{"formula": "Rb3FeO3", "sg": "C2/m", "case": "(11-1) surface, from the bulk band edges", "xc": "ML-hybrid DFT (HSE06)", "VBM depth below vacuum [eV]": 3.10}
{"formula": "SrZnF₄", "sg": "I4₁/a", "case": "(001) surface, from the bulk band edges", "xc": "ML-hybrid DFT (HSE06)", "VBM depth below vacuum [eV]": 9.99}
{"formula": "C17H18N2O2", "sg": "P-1", "case": "(010) surface, from the bulk band edges", "xc": "ML-hybrid DFT (HSE06)", "VBM depth below vacuum [eV]": 5.52}
{"formula": "NiCrO₂", "sg": "R-3m", "case": "(01-12) surface, from the bulk band edges", "xc": "ML-hybrid DFT (HSE06)", "VBM depth below vacuum [eV]": 5.38}
{"formula": "Ba4BiSbTe", "sg": "P1", "case": "(100) surface, from the bulk band edges", "xc": "ML-hybrid DFT (HSE06)", "VBM depth below vacuum [eV]": 3.61}
{"formula": "Ba₂HfSe₃S", "sg": "Immm", "case": "(013) surface, from the bulk band edges", "xc": "ML-hybrid DFT (HSE06)", "VBM depth below vacuum [eV]": 5.29}
{"formula": "K₃DyP₂S₈", "sg": "C2/c", "case": "(001) surface, from the bulk band edges", "xc": "ML-r2SCAN+rVV10", "remark": "4f levels left out", "VBM depth below vacuum [eV]": 5.38}
{"formula": "CsEr2Cu3S5", "sg": "Cmcm", "case": "(010) surface, from the bulk band edges", "xc": "ML-hybrid DFT (HSE06)", "remark": "4f levels left out", "VBM depth below vacuum [eV]": 2.76}
{"formula": "SrSc₂S₄", "sg": "Pnma", "case": "(100) surface, from the bulk band edges", "xc": "ML-hybrid DFT (HSE06)", "VBM depth below vacuum [eV]": 5.10}
{"formula": "VB₂Au₂F₁₂", "sg": "Ccc2", "case": "(001) surface, from the bulk band edges", "xc": "ML-hybrid DFT (HSE06)", "VBM depth below vacuum [eV]": 8.60}
{"formula": "IrSbSe", "sg": "P2₁3", "case": "(210) surface, from the bulk band edges", "xc": "ML-DFT (r2SCAN)", "VBM depth below vacuum [eV]": 5.45}
{"formula": "La3InO6", "sg": "R-3", "case": "(10-11) surface, from the bulk band edges", "xc": "ML-DFT (r2SCAN)", "VBM depth below vacuum [eV]": 4.88}
{"formula": "NaHg₂GaS₄", "sg": "I-4", "case": "(110) surface, from the bulk band edges", "xc": "ML-DFT (r2SCAN)", "VBM depth below vacuum [eV]": 5.99}
{"formula": "Sr₂SeS", "sg": "P3m1", "case": "(11-20) surface, from the bulk band edges", "xc": "ML-hybrid DFT (HSE06)", "VBM depth below vacuum [eV]": 5.00}
{"formula": "BiIn2Te4", "sg": "P4/nnc", "case": "(110) surface, from the bulk band edges", "xc": "ML-r2SCAN+rVV10", "VBM depth below vacuum [eV]": 5.02}
{"formula": "Y₃Sc₅Si₁₀Bi₂O₃₅", "sg": "P2₁/m", "case": "(10-1) surface, from the bulk band edges", "xc": "ML-r2SCAN+U", "VBM depth below vacuum [eV]": 7.24}
{"formula": "Sr₃Cr₂O₈", "sg": "C2", "case": "(001) surface, from the bulk band edges", "xc": "ML-hybrid DFT (HSE06)", "VBM depth below vacuum [eV]": 3.81}
{"formula": "Na₇NbP₄", "sg": "Pmn2₁", "case": "(010) surface, from the bulk band edges", "xc": "ML-hybrid DFT (HSE06)", "VBM depth below vacuum [eV]": 3.20}
{"formula": "DyZnAsO", "sg": "R-3m", "case": "(10-14) surface, from the bulk band edges", "xc": "ML-DFT (r2SCAN)", "remark": "4f levels left out", "VBM depth below vacuum [eV]": 4.02}
{"formula": "Sr₂HfS₄", "sg": "Pbam", "case": "(201) surface, from the bulk band edges", "xc": "ML-hybrid DFT (HSE06)", "VBM depth below vacuum [eV]": 5.13}
{"formula": "TlNpO₂(CO₃)", "sg": "Pmn2₁", "case": "(010) surface, from the bulk band edges", "xc": "ML-hybrid DFT (HSE06)", "VBM depth below vacuum [eV]": 6.56}
{"formula": "Fr2SeO3", "sg": "P-3m1", "case": "(01-12) surface, from the bulk band edges", "xc": "ML-hybrid DFT (HSE06)", "VBM depth below vacuum [eV]": 5.65}
{"formula": "Sr₂HfO₄", "sg": "P4₃2₁2", "case": "(100) surface, from the bulk band edges", "xc": "ML-DFT (r2SCAN)", "VBM depth below vacuum [eV]": 4.81}
{"formula": "NaLiB2C2", "sg": "P-3m1", "case": "(01-13) surface, from the bulk band edges", "xc": "ML-hybrid DFT (HSE06)", "VBM depth below vacuum [eV]": 3.36}